Estimated by a model fitted to DFT

formula & symmetry & system & functional & remark & result \\
\hline
baddeleyite-type HfO2 & - & substitutional La on the Hf site directly beside Ba occupying one Hf site & estimated HSE06 & shallow levels aren't counted & transition level above valence band (-1/-3) 1.86 eV \\
baddeleyite (ZrO2) & - & S_O-V_O pair & estimated HSE06 & shallow levels aren't counted & +4/+2 level, VBM-referenced 1.59 eV \\
Ga2O3 & C2/m & interstitial Pd diffusion, β-phase, charge +4 & ML-estimated HSE06 & - & diffusion barrier 1.52 eV \\
4H-SiC & P63mc & first-neighbour pair formed by N at a site normally held by C and the Nb_Si substitutional defect & surrogate HSE06 & - & binding energy (positive if they attract) (Fermi level at mid-gap) 0.37 eV \\